Estimates, from a fitted model

For each compound: ML-estimated melting point T_m [K]; ML-estimated volume per atom [Å³/atom]; ML-estimated Debye temperature Θ_D [K]; ML-estimated bulk modulus [GPa]
BrISr, 944 35 156 25
Cl₄Sn, 290 32 135 8
C6Br6, 574 21 168 12
Ag₃Na₃Se₈Ta₂, 898 27 136 19
Cu₀.₀₃As₁.₉P₀.₀₄Te₂.₉₄, 652 28 177 32
AuHf, 2119 19.1 251 160
Nb₀.₈₇Ta₀.₁₃S₂, 1564 19.5 291 57
Cd₃Ge₄S₁₄Sr₃, 1197 24 252 42
CeIn₂, 1540 28 207 60
Br₇Co₃Tl, 706 28 131 16
BiSc, 1947 27 220 60
PtPb2 (I4/mcm), 883 23 150 80
In2FeO4 (Fd-3m), 1973 12.6 408 160
YN2, 1886 12.1 512 160
AlCl₄Pd, 549 26 172 13
RbRh, 788 36 123 19